# A fitted model's guesses (not calculations)

- I41/a SrZnF4(001) on P2/c ScTaO4(110): ML-r2SCAN+rVV10 interface dipole -0.10 eV
- hcp Os(0001) grown on rhombohedral Y6WO12(11-20): ML-r2SCAN+rVV10 interface dipole 3.02 eV